| Compound | Space group | Functional | Hole effective mass [m0] |
|---|---|---|---|
| Pr3MoO7 | P212121 | ML-r²SCAN+U | 8.6 |
| Ra<sub>5</sub>V<sub>3</sub>O<sub>12</sub>F | #12 | ML-r²SCAN+rVV10 | 10.2 |
| Fe2(PO4)I | C2/c | ML-r²SCAN+U | 6.2 |
| Bi<sub>5</sub>Nb<sub>3</sub>O<sub>15</sub> | #30 | ML-r²SCAN+rVV10 | 3.4 |
| Ag<sub>3</sub>(PF<sub>6</sub>)Bi<sub>2</sub> | #12 | ML-r2SCAN | 0.80 |
| BaMnCO<sub>6</sub> | #1 | ML-r2SCAN | 9.1 |
| Si<sub>26</sub>H<sub>22</sub>As<sub>4</sub>O<sub>10</sub>Zn<sub>2</sub> | #2 | ML-r²SCAN+rVV10 | 2.12 |
| Mg<sub>2</sub>Mn<sub>3</sub>O<sub>8</sub> | #166 | ML-r2SCAN | 3.8 |